All results below come from a machine-learned surrogate that estimates what the named method would give; none is a calculation or measurement. Some random noise has been added.

Note on the nearest-neighbour pair of Sn occupying one Ge site and an extra Au atom between lattice sites in SiGe, ordered as zinc blende (the real alloy is random) (remark: all defects neutral): binding energy with ML-estimated HSE06 is 0.43 eV.
The defect-pair binding energy (all species neutral, positive for attraction) for SiGe, ordered as zinc blende (the real alloy is random) with the Mg-on-Ge substitution sitting right next to a single O interstitial, according to ML-estimated HSE06, is 1.27 eV.
Checked the ML-estimated HSE06 interstitial binding energy (relative to the existing neutral cluster and a distant neutral interstitial, positive if bound) for the dopant-decorated vacancy C3V in germanium with an extra C atom between lattice sites attached and got 5.05 eV.
In the ML-estimated HSE06 description of the Se2V complex in silicon after capturing a single Au interstitial (remark: all defects neutral), the incremental interstitial binding energy is 3.8 eV.
Going by ML-estimated HSE06, the neutral-interstitial binding energy for B at an interstitial site attached to the vacancy-centred As4V cluster in silicon should be 3.5 eV.
ML-estimated HSE06 pair dissociation energy (energy needed to split the neutral pair into isolated neutral defects) for the Ru_i defect as a nearest neighbour of one Li atom in an interstitial position in germanium: about 1.1 eV.
The ML-estimated HSE06 prediction for the defect binding energy (pair and separate parts all uncharged, positive means bound) of an extra H atom between lattice sites paired with substitutional Nb on the Si site at nearest-neighbour distance in SiGe (F-43m) is 1.5 eV.
